## amorphous Si58Sc27Al15 oxide
ML-DFT (r2SCAN) results
remark: a learned potential made the glass
energy of formation per atom: -3.13 eV per atom

## glassy Te84Se16 (at.%)
ML-r2SCAN+D3 results
remark: a learned potential made the glass
energy of formation per atom: 0.11 eV per atom

## glassy Ga12Sb26Se16S46 (at.%)
ML-r2SCAN+D3 results
remark: a learned potential made the glass
energy of formation per atom: -0.32 eV per atom

## amorphous Si65Sr35 oxynitride with 37% N
ML-DFT (r2SCAN) results
remark: a learned potential made the glass
energy of formation per atom: -2.36 eV per atom

## amorphous As87Al13 oxynitride with 17% N
ML-DFT (r2SCAN) results
remark: a learned potential made the glass
energy of formation per atom: -1.72 eV per atom

## glassy Ge43Sb9Te14Se34 (at.%)
ML-r2SCAN+D3 results
remark: a learned potential made the glass
energy of formation per atom: -0.05 eV per atom

## glassy Ta2O5–Al2O3–SiO2 (27.7 mol% Ta2O5, 26.2 mol% Al2O3, 46.2 mol% SiO2)
ML-DFT (r2SCAN) results
remark: a learned potential made the glass
energy of formation per atom: -2.98 eV per atom

## glassy Al0.51Si0.25Ti0.24O1.25N0.33
ML-DFT (r2SCAN) results
remark: a learned potential made the glass
energy of formation per atom: -2.62 eV per atom

## amorphous Si20Sb7Ge22Se51
ML-r2SCAN+D3 results
remark: a learned potential made the glass
energy of formation per atom: -0.18 eV per atom

## amorphous Sb59Al41 oxynitride with 30% N
ML-DFT (r2SCAN) results
remark: a learned potential made the glass
energy of formation per atom: -1.71 eV per atom

## glassy SiO2-TiO2 (molar ratio 80:20)
ML-DFT (r2SCAN) results
remark: a learned potential made the glass
energy of formation per atom: -2.94 eV per atom

## glassy SiO2–MgO–TiO2 (67 mol% SiO2, 24 mol% MgO, 9 mol% TiO2)
ML-DFT (r2SCAN) results
remark: a learned potential made the glass
energy of formation per atom: -2.93 eV per atom

## glassy La2O3–SiO2–MgO (27.4 mol% La2O3, 51 mol% SiO2, 21.7 mol% MgO)
ML-DFT (r2SCAN) results
remark: a learned potential made the glass
energy of formation per atom: -3.33 eV per atom

## amorphous As47Mg43Al10 oxide
ML-DFT (r2SCAN) results
remark: a learned potential made the glass
energy of formation per atom: -2.47 eV per atom

## glassy Si23Sb9Te5S63 (at.%)
ML-r2SCAN+D3 results
remark: a learned potential made the glass
energy of formation per atom: -0.47 eV per atom

## glassy Ge24As19Te57 (at.%)
ML-r2SCAN+D3 results
remark: a learned potential made the glass
energy of formation per atom: 0.08 eV per atom